To the reader: each result here is what a machine-learned model estimates the named functional would give, not a calculation or measurement. Some random noise has been added.

ML-estimated r2SCAN puts the interfacial dopant segregation energy for an interface between Mo3Ge and Si(110) containing substitutional As (remark: an idealized interface) at -0.5 eV.
When one Al atom in an interstitial position at an interface site in the Li/Ge(111) stack (remark: an idealized interface) is treated with ML-estimated r2SCAN, the minimum segregation energy (interface minus semiconductor interior, at the most favourable site) is -2.27 eV.
Note that the ML-estimated r2SCAN segregation energy (dopant energy at the best interface site minus that inside the semiconductor) for an interface between amorphous Al2O3 and Si(001) containing interstitial Na (remark: an idealized interface; a learned potential made the glass) is -3.0 eV.
If you need the interfacial dopant segregation energy for N occupying one Si site at the Ti3Pt5/Si(110) interface (remark: an idealized interface), ML-estimated r2SCAN gives -2.31 eV.
Density functional theory with ML-estimated r2SCAN puts the dopant segregation energy (best interface site relative to the semiconductor interior, negative if the interface is preferred) for substitutional Ga on the Ge site at the buried interface of HfSn-covered Ge(001) (remark: an idealized interface) at -0.6 eV.
We consider one F atom in an interstitial position at the interface of Si(111) with an overlayer of Ni2B (remark: an idealized interface), for which the ML-estimated r2SCAN segregation energy per atom (most stable interface position minus a position inside the semiconductor) is -0.80 eV.
If you need the segregation energy (energy change on moving the dopant from inside the semiconductor to its most stable interface site) for one Bi atom in place of a host Si atom at the interface that Si(111) forms with TiNi2Ga (remark: an idealized interface), ML-estimated r2SCAN gives -1.0 eV.
Density functional theory with ML-estimated r2SCAN puts the interfacial dopant segregation energy for Pt2Sn3 on Ge(110) with substitutional Se on the Ge site at the interface (remark: an idealized interface) at about -2.58 eV.
Property: interface segregation energy; system: an extra Ru atom between lattice sites in the interfacial region of Mo8P5/Si(111) (remark: an idealized interface); ML-estimated r2SCAN value: -1.72 eV.
ML-estimated r2SCAN | an interface between Yb (fcc) and Si(110) containing C at an interstitial site (remark: an idealized interface) | bulk-to-interface segregation energy | -2.1 eV
The ML-estimated r2SCAN data give the segregation energy (minimum dopant energy over interface sites minus its energy within the semiconductor) for a single P atom replacing Si at the RhSn/Si(111) interface (remark: an idealized interface) as -1.1 eV.
ML-estimated r2SCAN | an interface between Y (hcp) and Si(111) containing B occupying one Si site (remark: an idealized interface) | best-site segregation energy | -1.2 eV
Estimated interface segregation energy (lowest-energy interface site minus semiconductor bulk site) for a substitutional Mg atom at the buried interface of TaAl3 (relaxed from COD 4312726)-covered Si(001) (remark: an idealized interface) (ML-estimated r2SCAN): -1.5 eV.
Entry for P substituting for Si at the YSn3/SiGe(001) interface (remark: an idealized interface): ML-estimated r2SCAN segregation energy (best interface site versus semiconductor bulk, negative values favour pile-up) = about -1.0 eV.
The ML-estimated r2SCAN value of the interfacial segregation energy (energy at the preferred interface site, taking the semiconductor interior as zero) for a single B interstitial at the interface that Si(111) forms with CoSi (remark: an idealized interface) is -3.70 eV.
According to ML-estimated r2SCAN, the segregation energy per dopant atom for the H interstitial in the interfacial region of PdGe/Ge(111) (remark: an idealized interface) equals -1.6 eV.
The predicted segregation energy (dopant energy at the best interface site minus that inside the semiconductor) for Al at an interstitial site in the interfacial region of Hf2Ga3/Ge(111) (remark: an idealized interface), using ML-estimated r2SCAN, is about -2.96 eV.
Here the solute segregation energy (energy with the dopant at its preferred interface site less that with it in the semiconductor) for the K/Si(001) interface with substitutional P (remark: an idealized interface) is given by ML-estimated r2SCAN as about -1.05 eV.
